Output of a DFT surrogate (not calculations).

ML-DFT-r2SCAN run on CuTaF8 (001) surface in Cmcm, #63, from the bulk band edges finished: ionization potential = 10.4 eV
ML-DFT-r2SCAN run on In6CoBi10Rh7 in P-3m1, #164, Bi_Rh–Rh_Bi double antisite, charge: 0 finished: energy to exchange two nearby atoms = 2.2 eV
ML-r²SCAN with HSE06 band edges run on WN on Si(111), with segregated P (remark: this method failed a lab check) finished: electron barrier = 0.2 eV
ML-r²SCAN+rVV10 run on Y6CoI10 in P-1, #2 (remark: without LO-TO splitting) finished: top optical phonon = 239 cm⁻¹
ML-DFT-r2SCAN run on Li12Sr3Zr6N14 in P-3, #147, neutral N monovacancy, μ_N at the N-rich limit finished: defect formation energy = 4.1 eV
ML-r²SCAN+rVV10 run on γ′-Cu3Al (100) on an orthorhombic MoO3 (100) substrate (remark: this method failed a lab check) finished: work of separation = 1.2 J/m²
ML-r²SCAN+rVV10 run on BaFeRuCl8 in P2/m, #10 finished: shear modulus = 12 GPa
ML-r²SCAN+D3 run on amorphous Ga48Si52 (remark: a learned potential made the glass) finished: estimated gap without tail states = 1.8 eV
ML-DFT-r2SCAN run on Zr2Se in R-3m, neutral Zr vacancy, Zr-rich finished: defect formation energy = 1.8 eV
ML-r²SCAN+rVV10 run on amorphous PO1.881N0.413 (remark: a learned potential made the glass) finished: formation energy = -2.0 eV/atom
ML-r²SCAN+rVV10 run on cubic LaAlO3 (110) on a tetragonal Cr5B3 (001) substrate (remark: this method failed a lab check) finished: work of separation = 2.8 J/m²
ML-DFT-r2SCAN run on CuMg2As2O8 in P21/c, (10-1) surface, from the bulk band edges finished: ionization potential = 7.4 eV